Estimates for ideal, clean interfaces

Calculations on a Hf(0001)/WSi2(001) stack with surrogate r2SCAN+rVV10 yield a W_sep of 4.47 J/m^2.
With surrogate r2SCAN+rVV10, we obtain for Hf(0001) on Mo2B(101) (CuAl2 structure) (remark: this method has passed no lab check, and failed one on pairs that react) a W_sep of 4.85 J/m^2.
With surrogate r2SCAN+rVV10, we obtain for a Li(110)/RuGa2(111) stack (remark: this method failed a lab check: work of separation) a W_sep of 2.12 J/m^2.
With surrogate r2SCAN+rVV10, we obtain for Pm-3m Ni3Si(111) on I4/m Ba2CaWO6(001) (remark: this method failed a lab check: work of separation) a W_sep of 1.39 J/m^2.
With surrogate r2SCAN+rVV10, we obtain for a CsICl2(10-11)/Cu2O(110) stack a W_sep of 1.24 J/m^2.
Calculations on an YGe3(001)/Ti2O(0001) stack with surrogate r2SCAN+rVV10 yield a W_sep of 3.37 J/m^2.
With surrogate r2SCAN+rVV10, we obtain for Pm-3m Sr3BiN(100) on Pmc21 InGaN2(010) [wurtzite (10-10)] a W_sep of 1.8 J/m^2.
With surrogate r2SCAN+rVV10, we obtain for a Sb2Te3(0001)/Y3TaO7(110) stack a W_sep of 0.36 J/m^2.
With surrogate r2SCAN+rVV10, we obtain for Im-3m V(100) on P63/mmc Ti2GaC(0001) a W_sep of 3.84 J/m^2.
With surrogate r2SCAN+rVV10, we obtain for a Cr3C2(100)/TbTe(100) stack a W_sep of 2.12 J/m^2.
With surrogate r2SCAN+rVV10, we obtain for a GaSb(110)/LaOBr(001) stack a W_sep of 0.21 J/m^2.
With surrogate r2SCAN+rVV10, we obtain for a Zr3AlN(001)/NiSi(111) stack a W_sep of 4.49 J/m^2.
With surrogate r2SCAN+rVV10, we obtain for a Cs(110)/AuZn(100) stack a W_sep of 1.01 J/m^2.
With surrogate r2SCAN+rVV10, we obtain for a HfC(100)/trigonal La2O3(0001) stack (remark: this method failed a lab check: work of separation) a W_sep of 1.44 J/m^2.
With surrogate r2SCAN+rVV10, we obtain for an InP(100)/Ge(100) stack a W_sep of 2.14 J/m^2.
With surrogate r2SCAN+rVV10, we obtain for Ce(001) deposited on MoSi2(101) (remark: this method has passed no lab check, and failed one on pairs that react) a W_sep of 3.28 J/m^2.
With surrogate r2SCAN+rVV10, we obtain for a HfB2(11-20)/Ca2ZnN2(001) stack (remark: this method failed a lab check: work of separation) a W_sep of 2.41 J/m^2.
With surrogate r2SCAN+rVV10, we obtain for Cmc21 Bi2SiO5(100) on R-3 CaSnO3(10-14) a W_sep of 1.55 J/m^2.
With surrogate r2SCAN+rVV10, we obtain for a TaN(10-11) [P-62m]/TmIn3(100) stack a W_sep of 2.38 J/m^2.
With surrogate r2SCAN+rVV10, we obtain for CuZn(110) on MoB(112) (α-MoB structure) (remark: this method has passed no lab check, and failed one on pairs that react) a W_sep of 3.32 J/m^2.
With surrogate r2SCAN+rVV10, we obtain for a NbIr3(100)/TiAl3(101) stack a W_sep of 5.14 J/m^2.
With surrogate r2SCAN+rVV10, we obtain for a Ru(10-10)/PdTe2(0001) stack a W_sep of 2.62 J/m^2.
Calculations on I4/mcm Hf2Si(001) on Pm-3m PrMg(111) with surrogate r2SCAN+rVV10 yield a W_sep of 2.64 J/m^2.
With surrogate r2SCAN+rVV10, we obtain for K(110) deposited on B-terminated MgB2(10−14) (remark: this method has passed no lab check, and failed one on pairs that react) a W_sep of 1.01 J/m^2.